Estimates for ideal, clean interfaces

Formula, Functional, Remark, Interfacial work of separation [J/m2]
orthorhombic SrSn (010)/hexagonal TiB2 (10-12) junction, estimated r2SCAN+rVV10, -, 1.64
cubic LaRu2 (110)/rhombohedral Bi (01-12) junction, estimated r2SCAN+rVV10, -, 2.25
trigonal Ta2C (01-11)/hexagonal Ni3N (10-11) junction, estimated r2SCAN+rVV10, -, 4.55
cubic SrMg (100)/tetragonal Sr2Nb5O9 (001) junction, estimated r2SCAN+rVV10, -, 2.4
orthorhombic CoGe2 (110)/tetragonal FePt (101) junction, estimated r2SCAN+rVV10, -, 3.11
fcc Pt (111)/cubic Mo3Ge (111) junction, estimated r2SCAN+rVV10, -, 4.97
interface between CoAl (110) and HfSi2 (111), estimated r2SCAN+rVV10, "this method has passed no lab check, and failed one on pairs that react", 3.18
monoclinic SrAl4O7 (001)/cubic antiperovskite Ca3PN (110) junction, estimated r2SCAN+rVV10, -, 1.51
interface between Rh (111) and MoO2 (−101), estimated r2SCAN+rVV10, "this method has passed no lab check, and failed one on pairs that react", 1.87
cubic YbHg (110)/tetragonal Hf3Ge (100) junction, estimated r2SCAN+rVV10, -, 2.43
rhombohedral Sb (0001)/cubic YH2 (111) junction, estimated r2SCAN+rVV10, -, 0.82
R32 Ni3Se2(11-20) on Pm-3m LaPd3(111), estimated r2SCAN+rVV10, -, 2.76
orthorhombic SrRuO3 (010)/cubic MgSe (100) junction, estimated r2SCAN+rVV10, this method failed a lab check: work of separation, 1.62
tetragonal SnO2 (100)/tetragonal Sr3Ti2O7 (001) junction, estimated r2SCAN+rVV10, -, 0.78
D022 NbGa3 (001)/tetragonal FePt (001) junction, estimated r2SCAN+rVV10, -, 5.16
Cmcm HfSi2(010) on P42/mnm SnO2(100), estimated r2SCAN+rVV10, this method failed a lab check: work of separation, 3.44
P-3m1 Ti2O(01-11) on I4/mmm In(101), estimated r2SCAN+rVV10, -, 2.06
interface between Rh (001) and TiSi (210), estimated r2SCAN+rVV10, "this method has passed no lab check, and failed one on pairs that react", 4.99
cubic V3Sn (100)/CsCl-type YbPd (110) junction, estimated r2SCAN+rVV10, -, 2.58
interface between V (110) and Mo-terminated Mo3Si (110), estimated r2SCAN+rVV10, "this method has passed no lab check, and failed one on pairs that react", 5.35
Fm-3m Pd(110) on Pmn21 Cu2ZnSiS4(010), estimated r2SCAN+rVV10, this method failed a lab check: work of separation, 1.6
cubic MgAu (111)/orthorhombic Pd3Te2 (110) junction, estimated r2SCAN+rVV10, -, 1.99
fcc Pd (100)/tetragonal Ta3B2 (111) junction, estimated r2SCAN+rVV10, -, 5.08
tetragonal Mo2B (001)/CsCl-type TbZn (100) junction, estimated r2SCAN+rVV10, -, 3.93
B2 VTc (100)/pyrochlore La2Sn2O7 (100) junction, estimated r2SCAN+rVV10, this method failed a lab check: work of separation, 3.1
fcc Pt (100)/tetragonal LaCuOS (001) junction, estimated r2SCAN+rVV10, this method failed a lab check: work of separation, 2.67
C49 ZrSi2 (010)/rhombohedral Bi2Te3 (0001) junction, estimated r2SCAN+rVV10, this method failed a lab check: work of separation, 1.36
Cmc21 Zn2PN3(100) on P21/m TiS3(101), estimated r2SCAN+rVV10, -, 0.41
c-BN (100)/rhombohedral Sb2Te2Se (0001) junction, estimated r2SCAN+rVV10, -, 0.43
monoclinic MoO2 (010)/L12 HfIr3 (111) junction, estimated r2SCAN+rVV10, -, 2.9
orthorhombic RuB2 (110)/rhombohedral B6As (01-12) junction, estimated r2SCAN+rVV10, this method failed a lab check: work of separation, 3.37
fcc Al (111)/hexagonal MoC (10-10) junction, estimated r2SCAN+rVV10, -, 3.77